All values below are estimates from a machine-learned model of what the named method would give, not calculations or measurements. Some random noise has been added.

The ML-r²SCAN result for the interfacial segregation energy of the Mo8P5/Ge(001) interface with one Ni atom in an interstitial position (remark: an idealized interface) is about -2.2 eV.
Note on substitutional Se on the Si site at an interface site in the IrO2 (rutile type)/Si(110) stack (remark: an idealized interface): interface segregation energy (referenced to the dopant inside the semiconductor, negative if the best interface site attracts it) with ML-r²SCAN is -1.82 eV.
The interfacial dopant segregation energy obtained with ML-r²SCAN for an extra Pt atom between lattice sites located at the SiGe(001)/CoSi2 (fluorite type) boundary (remark: an idealized interface) is about -2.2 eV.
The dopant segregation energy (best interface site relative to the semiconductor interior, negative if the interface is preferred) that ML-r²SCAN assigns to an extra Cr atom between lattice sites at the a-ScTaO4/SiGe(001) interface (remark: an idealized interface; a learned potential made the glass) is about -2.4 eV.
Modelling a single B atom replacing Si at the interface between Ti3Pt5 and Si(110) (remark: an idealized interface) with ML-r²SCAN, one finds that the dopant segregation energy (positive if the dopant prefers the semiconductor interior to every interface site) is -0.7 eV.
